glassy Y-Si-O-N (cation ratio Y:Si = 64:36, N/(N+O) = 0.37) by an ML model of a learned potential -> volumetric mass density 4.50 g/cc
orthorhombic MgB4(001)/tetragonal BaTiO3(110) heterointerface by ML-r²SCAN+rVV10 with HSE06 band edges -> ΔEv (MgB4 relative to BaTiO3) 3.40 eV